Estimated by a model fitted to DFT

We ran estimated HSE06 on a single Ti atom replacing W adjacent to one Co atom in an interstitial position in 2H-WSe2 in P63/mmc and found that its pair binding energy at total charge -1 is 1.03 eV.
We ran ML-HSE06 on F substituting for O paired with Ge on the Zn site in wurtzite ZnO and found that its association energy for F_O(+1) + Ge_Zn(+2) → F_O–Ge_Zn(+3) is -1.32 eV.
We ran ML-estimated HSE06 on scandium replacing a zirconium atom paired with an oxygen interstitial in baddeleyite (ZrO2) and found that its defect-pair binding energy for Sc_Zr(-1) + O_i(0) → Sc_Zr–O_i(-1) is 0.18 eV.
When a nearest-neighbor pair of an extra, interstitial Fe atom and a Si atom occupying a W site in bulk 2H-WS2 is calculated with surrogate HSE06, the binding energy, neutral complex from neutral partners is 2.9 eV.
We ran surrogate HSE06 on a vacant B site next to I on the N sublattice in cubic BN and found that its neutral complex dissociation energy is 11.08 eV.
We ran estimated HSE06 on a single H interstitial directly beside Zr occupying one Sn site in alpha-SnO in P4/nmm and found that its binding energy evaluated at mid-gap is 0.14 eV.
When Co at an interstitial site paired with a single N interstitial at nearest-neighbour distance in wurtzite AlN is calculated with ML-HSE06, the pair binding energy at total charge +3 is -0.55 eV.
When a complex of one Co atom in an interstitial position and Mg occupying one Ga site at nearest-neighbour separation in beta-Ga2O3 in C2/m is calculated with surrogate HSE06, the neutral binding energy is 4.01 eV.
We ran surrogate HSE06 on a single Re atom replacing Hf as a nearest neighbour of one Zr atom in place of a host Hf atom in monoclinic HfO2 in P21/c and found that its association energy for Re_Hf(-2) + Zr_Hf(-1) → Re_Hf–Zr_Hf(-3) is -0.01 eV.
When the 1NN complex of an extra C atom between lattice sites with one Cr atom in an interstitial position in germanium is calculated with estimated HSE06, the binding energy for all-neutral constituents is 1.86 eV.
When a complex of F substituting for Sb and La in place of one Ga atom in cubic GaSb is calculated with surrogate HSE06, the pair binding energy for a Fermi level at the valence band's top is 1.06 eV.
We ran ML-estimated HSE06 on the 1NN complex of the F-on-P substitution with substitutional In on the Ga site in zinc-blende GaP and found that its E_B (neutral) is 0.69 eV.
When a nearest-neighbor pair of interstitial Fe and O at a Si site in diamond cubic Si is calculated with ML-predicted HSE06, the binding energy for O_Si(0) + Fe_i(+1) → O_Si–Fe_i(+1) is 1.28 eV.
We ran ML-HSE06 on the Ca_Sn-Mn_Sn complex in tetragonal rutile SnO2 and found that its equilibrium binding energy at the valence band's top is 0.6 eV.
We ran ML-estimated HSE06 on O on the N site paired with Zr at a Ga site in wurtzite GaN and found that its charge-neutral pair binding energy is -0.15 eV.
When Mn on the Hf sublattice immediately neighbouring a single P atom replacing O in HfSiO4 in I41/amd is calculated with ML-estimated HSE06, the binding energy of the -1 complex is 1.59 eV.